All values below are estimates from a machine-learned model of what the named method would give, not calculations or measurements. Some random noise has been added.

Applied to substitutional In next to a single H interstitial in Ge (Fd-3m), ML-predicted HSE06 gives the binding energy (neutral pair relative to its separate neutral parts, positive if bound) as about 1.2 eV.
With exchange and correlation described by ML-predicted HSE06, the binding energy (drop in energy from two distant neutral defects to one neutral pair) for the nearest-neighbour configuration of B occupying one Ga site and one Se atom in place of a host Sb atom in GaSb (F-43m) is -0.36 eV.
Our ML-predicted HSE06 estimate of the pair binding energy (energy of the isolated neutral defects minus that of the neutral pair) for a defect pair in rutile GeO2 with a single C atom replacing O next to the P_Ge substitutional defect is about 2.36 eV.
At the ML-predicted r2SCAN level, the dopant segregation energy (positive if the dopant prefers the semiconductor interior to every interface site) for an interface between HfSi2 and SiGe(001) containing an interstitial Fe atom (remark: an idealized interface) is -2.80 eV.
Density functional theory with ML-predicted HSE06 puts the binding energy (neutral pair relative to its separate neutral parts, positive if bound) for a single F interstitial as a nearest neighbour of the Pd_Zn substitutional defect in ZnTe (F-43m) at 2.15 eV.
The predicted work of separation (relaxed, with the impurity staying on whichever surface gives the lower energy) for an interface holding a sheet density of 4.1e14 C atoms per cm² between Ca(111) and Ti-ended Ti2AlC(0001) (211 MAX structure) (remark: not checked against measurements), using ML-predicted r2SCAN, is about 2.6 J/m².
The value we adopt for the ML-predicted HSE06 binding energy (neutral pair relative to its separate neutral parts, positive if bound) of the Al-on-In substitution in the first coordination shell of Zn occupying one In site in In2O3 (Ia-3) is 0.1 eV.
If you need the pairing energy (isolated neutral defects minus neutral pair, positive if bound) for one Zn atom in place of a host Ge atom in the first coordination shell of an extra Ru atom between lattice sites in Ge, ML-predicted HSE06 gives 1.7 eV.
The value we adopt for the ML-predicted HSE06 interstitial-to-cluster binding energy of an extra Pt atom between lattice sites held at a single AsV defect in Si (Fd-3m) (remark: all defects neutral) is 4.4 eV.
For the relaxed film-substrate work of separation for the interface between Mo(110) and Sc2O3(110) (bixbyite structure) containing an amount of Mg equivalent to 3/4 ML (remark: this method failed a lab check: a work of adhesion's change between two substrates), the ML-predicted r2SCAN+rVV10 value is 1.39 J/m2.
Note on an overlayer of Ti(0001) on Sr-ended SrHfO3(010) (orthorhombic perovskite structure) with B impurities at 8.5e14 cm⁻² at the buried interface (remark: not checked against measurements): relaxed film-substrate work of separation with ML-predicted r2SCAN is about 1.4 J/m².
In the case of In on the Ge sublattice immediately neighbouring a single In atom replacing Ge in SiGe, ordered as zinc blende (the real alloy is random), the binding energy (cost of moving the two defects far apart, all species neutral) from ML-predicted HSE06 is 0.69 eV.
The ML-predicted HSE06 number for the neutral binding energy (referenced to the two isolated neutral defects, positive if pairing is favoured) of the 1NN complex of Ni at a site normally held by Ca with substitutional P on the Ca site in fluorite CaF2 is 1.79 eV.
[ML-predicted r2SCAN] The dopant segregation energy for one S atom in place of a host Si atom at the interface of CaBi2 on Si(001) (remark: an idealized interface) is -2.95 eV.
The ML-predicted HSE06 result for the pairwise binding energy of a pair of adjacent defects in SnO2 (P42/mnm) comprising Mg at a site normally held by Sn and Pd on the Sn sublattice (remark: all defects neutral) is about 0.6 eV.
We consider the nearest-neighbour pair of Na on a host lattice site and an extra Hf atom between lattice sites in silicon, for which the ML-predicted HSE06 neutral binding energy (referenced to the two isolated neutral defects, positive if pairing is favoured) is 2.9 eV.
